InRh₇(211) surface (space group Fm3̄m) was studied in ML-DFT-r2SCAN, where its surface energy equals 2.20 J/m2.

Within ML-r2SCAN+U, Sc12Mn2FeCu3O24 (space group I-4m2) is found to have a bulk modulus of 166 GPa.

Within ML-r2SCAN+rVV10, Sn(100) on top of NbSi₂(0001) (C40 structure) (remark: this method failed a lab check) is found to have a work of separation of 1.97 J/m².

ordered Sr₀.₅Ca₀.₅Se (space group P6₃/mmc) was studied in ML-r2SCAN+rVV10, where its hole mass equals 0.73 m_e.

Within ML-DD-RSH-CAM, Te on Mg's site in MgCd2Te3 (space group Cmc21) (remark: further charges may be stable) is found to have a transition level above valence band (+1/0) of 0.80 eV.

Within ML-r2SCAN+U, GaMo₁₅O₂₄ (space group Pc) is found to have a formation energy of -1.87 eV/atom.

SnBi₂Te₄ in bilayer form was studied in ML-r2SCAN+rVV10 (remark: this method failed a lab check), where its work of separation equals 0.310 J/m².

largely disordered BaRu on top of a-Al₂O₃ was studied in ML-DFT-r2SCAN (remark: a learned potential made the glass; this method failed a lab check), where its effective work function equals 3.11 eV.

Within ML-DFT-HSE06, Ra2U2O7 (space group Imma) is found to have an electronic permittivity of 4.04.

Ca3MgTi3Cr9N16 (space group I-4m2) was studied in ML-DFT-r2SCAN, where its phonon-limited resistivity at 300 K equals 101 μΩ cm.

Tl₂Cu₂TiS₄(102) surface (space group P4₂/mcm) was studied in ML-DFT-r2SCAN, where its ionization energy equals 4.79 eV.

Sr₅Mg₃Ga₃Pd₄Ru₃ (space group P4/nmm) was studied in ML-DFT-r2SCAN, where its estimated band gap equals 0.00 eV.